Output of a DFT surrogate for possibly hypothetical materials.

At the ML-r2SCAN meta-GGA level, ZrIrCd intermetallic (P-62m, no. 189) shows a cohesion energy of 5.25 eV/atom.